Machine-learning estimates, not calculations

Q: What does surrogate HSE06 hybrid DFT give for Hf on O's site next to interstitial Be in HfZrO4 [Pc] (an ordered alloy) (remark: shallow levels aren't counted)?
A: The (-1/-2) CTL above the VBM is 5.01 eV.

Task: estimate the surrogate HSE06 hybrid DFT result for a pair made of a Be dopant on a Mo site and a Ga dopant on a Mo site in molybdenite (molybdenum disulfide) [P6$_{3}$/mmc, #194].
Answer: pairing energy (positive means attraction) for Fermi level at the conduction band minimum -1.75 eV

Q: What does surrogate HSE06 hybrid DFT give for a pair made of a Sn dopant on a Hf site and a Te dopant on an O site in monoclinic hafnium oxide?
A: The pairing energy (positive means attraction) for Fermi level at the conduction band minimum is 0.48 eV.

Task: estimate the ML-estimated HSE06 hybrid DFT result for a pair made of a La dopant on an In site and a native O interstitial in InGaZnO$_{4}$ (IGZO) [P2/m, #10] (modeled as an ordered alloy).
Answer: pairing energy (positive means attraction) for (La$_{In}$–O$_{i}$)$^{×}$ from La$_{In}^{×}$ + O$_{i}^{×}$ 0.3 eV

Task: estimate the ML-HSE06 hybrid DFT result for a pair made of a F dopant on an O site and a Mn dopant on an Y site in cubic yttrium oxide (remark: shallow levels aren't counted).
Answer: (+3/+2) CTL above the VBM 0.22 eV

Task: estimate the estimated HSE06 hybrid DFT result for vacancy-assisted diffusion of substitutional S on Se sites in ZnSe (zinc selenide) (2+ charge state).
Answer: migration barrier 1.51 eV

Q: What does ML-HSE06 hybrid DFT give for a pair made of a C dopant on an O site and an Y dopant on a Be site in bromellite (beryllium oxide)?
A: The pairing energy (positive means attraction) for (C$_{O}$–Y$_{Be}$)′ from C$_{O}$′′ + Y$_{Be}^{•}$ is 2.57 eV.

Q: What does ML-predicted HSE06 hybrid DFT give for a pair made of a native Si interstitial and a native Si interstitial in Si (silicon)?
A: The pairing energy (positive means attraction) for (Si$_{i}$–Si$_{i}$)$^{•}$ from Si$_{i}^{×}$ + Si$_{i}^{•}$ is 3.39 eV.

Task: estimate the surrogate HSE06 hybrid DFT result for a pair made of a Li interstitial and a Li interstitial in Ge (germanium) (remark: shallow levels aren't counted).
Answer: (+2/0) CTL above the VBM 0.63 eV

Task: estimate the ML-estimated HSE06 hybrid DFT result for Mg on Ga's site next to Ta on Ga's site in wurtzite GaN [P63mc].
Answer: pairing energy (positive means attraction) for (Mg$_{Ga}$–Ta$_{Ga}$)$^{•}$ from Mg$_{Ga}$′ + Ta$_{Ga}^{••}$ 1.04 eV

Q: What does estimated HSE06 hybrid DFT give for a pair made of As on a lattice site and a Be interstitial in cubic diamond (carbon)?
A: The pairing energy (positive means attraction) for neutral defects is 0.92 eV.

Task: estimate the estimated HSE06 hybrid DFT result for a pair made of a W monovacancy and a Ni interstitial in tungstenite (tungsten disulfide) [P6$_{3}$/mmc, #194].
Answer: pairing energy (positive means attraction) for (V$_{W}$–Ni$_{i}$)$^{×}$ from V$_{W}$′ + Ni$_{i}^{•}$ 1.62 eV

Q: What does ML-predicted HSE06 hybrid DFT give for a pair made of a Re dopant on a Ge site and a F interstitial in zinc-blende Si$_{0.5}$Ge$_{0.5}$ (modeled as an ordered alloy)?
A: The pairing energy (positive means attraction) for (Re$_{Ge}$–F$_{i}$)$^{••}$ from Re$_{Ge}^{•}$ + F$_{i}^{•}$ is 0.83 eV.

Q: What does ML-estimated r2SCAN meta-GGA give for vacancy-assisted diffusion of substitutional N on Si sites in 4H-silicon carbide (2+ charge state)?
A: The migration barrier is 6.81 eV.

Task: estimate the estimated r2SCAN meta-GGA result for He hopping between interstitial positions in β-silicon nitride (2+ charge state).
Answer: migration barrier 0.26 eV

Task: estimate the estimated HSE06 hybrid DFT result for a pair made of a F dopant on an O site and a Na interstitial in quartz (silica) [P3$_{2}$21, #154].
Answer: pairing energy (positive means attraction) for (F$_{O}$–Na$_{i}$)′′ from F$_{O}$′ + Na$_{i}$′ 0.1 eV

Q: What does ML-r2SCAN meta-GGA give for F hopping between interstitial positions in bixbyite scandium oxide (1- charge state)?
A: The migration barrier is 1.72 eV.

Task: estimate the surrogate HSE06 hybrid DFT result for a pair made of a Sc dopant on a Ca site and a Cl interstitial in cubic calcium fluoride (remark: shallow levels aren't counted).
Answer: (+1/0) CTL above the VBM 3.71 eV

Task: estimate the surrogate r2SCAN meta-GGA result for vacancy-assisted diffusion of substitutional As on O sites in corundum alumina (1- charge state).
Answer: migration barrier 4.73 eV

Task: estimate the ML-predicted HSE06 hybrid DFT result for a pair made of a W dopant on a Ti site and a F interstitial in tetragonal strontium titanate (remark: shallow levels aren't counted).
Answer: (0/-1) CTL above the VBM 3.29 eV

Q: What does ML-predicted HSE06 hybrid DFT give for a pair made of an As dopant on an O site and a S dopant on an O site in bixbyite indium oxide?
A: The pairing energy (positive means attraction) for neutral defects is 0.65 eV.

Task: estimate the ML-estimated HSE06 hybrid DFT result for Nb on Ge's site next to Zr on Ge's site in rutile GeO2 [P42/mnm].
Answer: pairing energy (positive means attraction) for neutral defects 0.14 eV

Q: What does estimated HSE06 hybrid DFT give for a pair made of a Fe dopant on a Si site and a Li interstitial in sinoite (disilicon dinitride oxide)?
A: The pairing energy (positive means attraction) for Fermi level at the conduction band minimum is -0.2 eV.

Task: estimate the estimated HSE06 hybrid DFT result for As hopping between interstitial positions in monoclinic zirconia (3+ charge state).
Answer: migration barrier 3 eV